Machine-learning estimates, not calculations

{"formula": "Hf₂S(0001) (P6₃/mmc) grown on NbC(100) (Fm-3m)", "xc": "ML-estimated r²SCAN+rVV10", "interfacial work of separation [J/m2]": 3.65}
{"formula": "Zr(0001)/C49-structured ZrSi₂(001)", "xc": "ML-estimated r²SCAN+rVV10", "remark": "this method has passed no lab check, and failed one on pairs that react", "interfacial work of separation [J/m2]": 3.91}
{"formula": "ThIr₅(10-10) (P6/mmm) grown on Au(111) (Fm-3m)", "xc": "ML-estimated r²SCAN+rVV10", "interfacial work of separation [J/m2]": 3.16}
{"formula": "Al₃Sc(111)/ZrO2-terminated cubic perovskite-structured BaZrO₃(001)", "xc": "ML-estimated r²SCAN+rVV10", "remark": "this method failed a lab check: a work of adhesion's change between two substrates", "interfacial work of separation [J/m2]": 1.13}